the interface between Cd(0001) and delafossite-structured PtCoO2(01−12) was studied in ML-r2SCAN+rVV10 (remark: this method failed a lab check), where its work of separation equals 1.49 J/m². Sn(100) on Ti2N(101) (anti-rutile structure) was studied in ML-r2SCAN+rVV10 (remark: this method failed a lab check), where its work of separation equals 2.40 J/m².